Machine-learning estimates (not simulated directly)

We ran ML-r²SCAN+rVV10 on monoclinic Ag2InGaTe2O2 (space group #5) and found that its frequency of the uppermost LO branch as q → 0 is 615 1/cm.
We ran ML-r²SCAN+U on orthorhombic MgNiSnS4 (space group #74) and found that its frequency of the uppermost LO branch as q → 0 is 385 1/cm.
When monoclinic YSbSe3 (space group #11) is calculated with ML-r²SCAN+rVV10, the frequency of the uppermost LO branch as q → 0 is 232 1/cm.
When tetragonal CsBr2 (space group #88) is calculated with ML-r²SCAN+rVV10, the frequency of the uppermost LO branch as q → 0 is 196 1/cm.